Rough figures, taken from calculations and perturbed at random

Q: What does approximate HSE06 give for C_Al–Ga_Al in corundum (aluminium oxide)?
A: The binding energy (positive if they attract) (C_Al(+1) + Ga_Al(0) → C_Al–Ga_Al(+1)) is 0.36 eV.